Compound & Symmetry & System & Method & Remark & E$_{vac}$ − E$_{VBM}$ [eV] \\
\hline
K$_{2}$Li(CO$_{3}$)(HCO$_{3}$)·2H$_{2}$O (001) surface & Pnma, orthorhombic & from the bulk band edges & ML-HSE06 & - & 6.70 \\
CdSnAsP (010) surface & Cc, monoclinic & from the bulk band edges & ML-HSE06 & - & 5.36 \\
LiHF2 & R-3m & (01-12) surface, from the bulk band edges & ML-HSE06 & - & 10.40 \\
Ba$_{4}$Al$_{2}$ON$_{4}$ (310) surface & Cmce, orthorhombic & from the bulk band edges & ML-r²SCAN & - & 1.95 \\
MgCa$_{4}$O$_{10}$ (10$\bar{1}$) surface & P$\bar{1}$, triclinic & from the bulk band edges & ML-HSE06 & - & 5.59 \\
Li$_{3}$Sc$_{3}$TiSe$_{8}$ (10$\bar{1}$4) surface & R$\bar{3}$m, rhombohedral & from the bulk band edges & ML-r²SCAN & - & 5.43 \\
Mg$_{2}$Zr$_{3}$O$_{8}$ (001) surface & C2/m, monoclinic & from the bulk band edges & ML-HSE06 & - & 7.98 \\
Ba$_{2}$TeSe (0001) surface & R3m, rhombohedral & from the bulk band edges & ML-r2SCAN+rVV10 & - & 5.41 \\
wurtzite-stannite Cu$_{2}$ZnSiS$_{4}$ (120) surface & - & from the bulk band edges & ML-r²SCAN & - & 5.05 \\
LiPr$_{4}$CuO$_{8}$ (031) surface & Cmmm, orthorhombic & from the bulk band edges & ML-r²SCAN & 4f levels left out & 5.68 \\
InFeO$_{3}$ (001) surface & Pnma, orthorhombic & from the bulk band edges & ML-r²SCAN & - & 6.07 \\
Na4SiS4 & P-421c & (101) surface, from the bulk band edges & ML-HSE06 & - & 4.98 \\